# Learned estimates of DFT results for real and hypothetical materials (not calculations)

We ran ML-r2SCAN+U+rVV10 on FeUBr6 (C2/m) and found that its distance to the next valence band of its spin is 0.068 eV.